Approximate values from a learned model for known or invented materials

Rh2Ge3S3 (R-3), (10-11) surface
functional: ML-r²SCAN
surface energy σ: 1.1 J/m^2

Sb(0001) on Ta-ended Ta2B(001) (CuAl2 structure)
functional: ML-r²SCAN+rVV10
remark: this method failed a lab check
ideal work of separation (W_sep): 2.2 J/m^2

NiMn4O8 (Pm)
functional: ML-HSE06
electronic dielectric constant: 5.7

bilayer MgBr2 (group 164)
functional: ML-r²SCAN+rVV10
remark: this method failed a lab check
interfacial work of separation: 0.17 J/m^2